Estimated by a model fitted to DFT

surrogate DFT-HSE06 gives the $\mathrm{Te_{Ge}}$–$\mathrm{Co_{i}}$ center in diamond-cubic Ge (#227) a binding energy for ($\mathrm{Te_{Ge}}$–$\mathrm{Co_{i}}$)$^{2+}$ formed from $\mathrm{Te_{Ge}}^{2+}$ + $\mathrm{Co_{i}}^{1+}$ + e⁻ (energy cost of separating the pair) of -0.37 eV.

estimated DFT-HSE06 predicts that the $\mathrm{Al_{Zr}}$–$\mathrm{Li_{Zr}}$ center in ordered Hf$_{0.5}$Zr$_{0.5}$O$_{2}$ (#7) (an ordered alloy) has a binding energy for ($\mathrm{Al_{Zr}}$–$\mathrm{Li_{Zr}}$)$^{2-}$ formed from $\mathrm{Al_{Zr}}^{1-}$ + $\mathrm{Li_{Zr}}^{1-}$ (energy cost of separating the pair) of 0.85 eV.

ML-predicted DFT-HSE06 predicts that the $\mathrm{Ag_{B}}$–$\mathrm{Li_{B}}$ center in h-BN has a binding energy for ($\mathrm{Ag_{B}}$–$\mathrm{Li_{B}}$)$^{0}$ formed from $\mathrm{Ag_{B}}^{0}$ + $\mathrm{Li_{B}}^{0}$ (energy cost of separating the pair) of 2.72 eV.

estimated DFT-r2SCAN gives Co migration by the interstitial mechanism in ZnTe (F-43m) (zinc-blende, charge +2) a migration barrier of 0.44 eV.

estimated DFT-HSE06 predicts that the $\mathrm{Sn_{Zn}}$–$\mathrm{Cu_{i}}$ center in sphalerite (SZn) has a binding energy for n-type limit, E$_{F}$ = E$_{c}$ (energy cost of separating the pair) of 0.73 eV.

ML-estimated DFT-HSE06 gives the $\mathrm{P_{Si}}$–$\mathrm{Zn_{Si}}$ center in β-N$_{4}$Si$_{3}$ (#176) (remark: shallow levels aren't counted) a (1-/3-) charge transition level above the VBM of 5 eV.

estimated DFT-HSE06 gives Cd on Si's site next to Sb on Si's site in diamond cubic Si (Fd-3m) a binding energy for ($\mathrm{Cd_{Si}}$–$\mathrm{Sb_{Si}}$)$^{1+}$ formed from $\mathrm{Cd_{Si}}^{0}$ + $\mathrm{Sb_{Si}}^{1+}$ (energy cost of separating the pair) of 0.44 eV.

ML-estimated DFT-HSE06 gives the $\mathrm{Ga_{Al}}$–$\mathrm{P_{N}}$ center in wurtzite AlN (#186) a binding energy for ($\mathrm{Ga_{Al}}$–$\mathrm{P_{N}}$)$^{3+}$ formed from $\mathrm{Ga_{Al}}^{0}$ + $\mathrm{P_{N}}^{3+}$ (energy cost of separating the pair) of 0.43 eV.

estimated DFT-HSE06 predicts that the $\mathrm{Ga_{C}}$–$\mathrm{Zr_{Si}}$ center in 4H-CSi (remark: shallow levels aren't counted) has a (2+/1+) charge transition level above the VBM of 0.2 eV.

ML-estimated DFT-HSE06 gives the $\mathrm{S_{O}}$–$\mathrm{Te_{O}}$ center in α-quartz GeO$_{2}$ (#152) a binding energy for neutral defects (energy cost of separating the pair) of 0.44 eV.

surrogate DFT-HSE06 gives the $\mathrm{Ni_{i}}$–$\mathrm{O_{i}}$ center in 2H-MoS$_{2}$ (#194) a binding energy for ($\mathrm{Ni_{i}}$–$\mathrm{O_{i}}$)$^{0}$ formed from $\mathrm{Ni_{i}}^{0}$ + $\mathrm{O_{i}}^{0}$ (energy cost of separating the pair) of 0.18 eV.

estimated DFT-HSE06 predicts that the $\mathrm{N_{O}}$–$\mathrm{Se_{O}}$ center in α-quartz O$_{2}$Si has a binding energy for ($\mathrm{N_{O}}$–$\mathrm{Se_{O}}$)$^{1+}$ formed from $\mathrm{N_{O}}^{0}$ + $\mathrm{Se_{O}}^{1+}$ (energy cost of separating the pair) of 1.76 eV.

surrogate DFT-HSE06 predicts that Ta on Zr's site next to W on Zr's site in monoclinic ZrO2 (P21/c) has a binding energy for ($\mathrm{Ta_{Zr}}$–$\mathrm{W_{Zr}}$)$^{1-}$ formed from $\mathrm{Ta_{Zr}}^{0}$ + $\mathrm{W_{Zr}}^{1-}$ (energy cost of separating the pair) of 0.15 eV.

ML-DFT-HSE06 gives $\mathrm{V_{Ti}}$-mediated $\mathrm{Fe_{Ti}}$ diffusion in anatase O$_{2}$Ti (#141) (q = 0) a migration barrier of 2.42 eV.

surrogate DFT-HSE06 predicts that the $\mathrm{Ca_{F}}$–$\mathrm{In_{Ca}}$ center in CaF$_{2}$ (#225) (remark: shallow levels aren't counted) has a (0/2-) charge transition level above the VBM of 8.35 eV.

ML-predicted DFT-HSE06 predicts that the $\mathrm{Li_{Al}}$–$\mathrm{Si_{Al}}$ center in alpha-Al$_{2}$O$_{3}$ has a binding energy for ($\mathrm{Li_{Al}}$–$\mathrm{Si_{Al}}$)$^{3-}$ formed from $\mathrm{Li_{Al}}^{2-}$ + $\mathrm{Si_{Al}}^{1-}$ (energy cost of separating the pair) of -0.32 eV.

ML-DFT-HSE06 predicts that the $\mathrm{Fe_{Mg}}$–$\mathrm{Zn_{Mg}}$ center in MgO (#225) (remark: shallow levels aren't counted) has a (2+/1+) charge transition level above the VBM of 0.69 eV.

estimated DFT-HSE06 gives K on Ga's site next to Si on As's site in zinc-blende GaAs (F-43m) (remark: shallow levels aren't counted) a (2-/3-) charge transition level above the VBM of 1.29 eV.

ML-predicted DFT-HSE06 predicts that the $\mathrm{Be_{Ga}}$–$\mathrm{Ga_{i}}$ center in wurtzite GaN (#186) has a binding energy for n-type limit, E$_{F}$ = E$_{c}$ (energy cost of separating the pair) of 2.3 eV.

ML-predicted DFT-HSE06 predicts that the $\mathrm{Cl_{O}}$–$\mathrm{Cl_{O}}$ center in cuprite (Cu$_{2}$O) has a binding energy for E$_{F}$ = E$_{v}$ + E$_{g}$/2 (energy cost of separating the pair) of -0.09 eV.

surrogate DFT-HSE06 gives the $\mathrm{Cr_{i}}$–$\mathrm{Cu_{i}}$ center in alpha-OSn (#129) a binding energy for neutral defects (energy cost of separating the pair) of 0.41 eV.

ML-DFT-HSE06 predicts that $\mathrm{V_{In}}$-mediated $\mathrm{W_{In}}$ diffusion in zinc-blende InP (#216) (q = 0) has a migration barrier of 2.21 eV.

ML-predicted DFT-r2SCAN predicts that Au migration by the vacancy mechanism in Nb (Im-3m) (bcc, on Nb's site, paired with a vacancy of Nb) has a migration barrier of 1.24 eV.

ML-estimated DFT-HSE06 predicts that the complex formed by Be replacing W and vanadium in an interstitial position in tungstenite (S$_{2}$W) (#194) has a binding energy for n-type limit, E$_{F}$ = E$_{c}$ (energy cost of separating the pair) of 2.28 eV.